the thallium dysprosium sulfide TlDy6S4 (Cmcm) was studied in ML-r²SCAN, where its phonon-limited resistivity at 300 K equals 91 μΩ cm.
Within ML-r²SCAN, intermetallic Ti6PtSn (Pm-3) is found to have a phonon-limited resistivity at 300 K of 90 μΩ cm.
Within ML-r²SCAN, intermetallic SnCuZn2 (Cmcm) is found to have a phonon-limited resistivity at 300 K of 11.5 μΩ cm.
Within ML-r²SCAN, the niobium palladium telluride NbPdTe2 (P21/c) is found to have a phonon-limited resistivity at 300 K of 161 μΩ cm.
Ta5W4Al (P4/mmm) was studied in ML-r²SCAN, where its phonon-limited resistivity at 300 K equals 21.0 μΩ cm.
Au2KCCl2 (Pmmn) was studied in ML-r²SCAN, where its phonon-limited resistivity at 300 K equals 32.6 μΩ cm.
B2 AlDy was studied in ML-PBEsol, where its phonon-limited resistivity at 300 K equals 22.4 μΩ cm.
Y9Gd3TeSe8S3 (Pnma) was studied in ML-PBEsol, where its phonon-limited resistivity at 300 K equals 62 μΩ cm.
Within ML-r²SCAN, Li2YMnSe4 (P2/m) is found to have a phonon-limited resistivity at 300 K of 110 μΩ cm.
Within ML-r²SCAN, intermetallic VPd6Bi (P4/mmm) is found to have a phonon-limited resistivity at 300 K of 43.2 μΩ cm.
intermetallic SmPtSn2 (Cmcm) was studied in ML-r²SCAN, where its phonon-limited resistivity at 300 K equals 31.3 μΩ cm.
Within ML-r²SCAN, the scandium tungsten phosphide Sc2WP2 (P4/mbm) is found to have a phonon-limited resistivity at 300 K of 40.7 μΩ cm.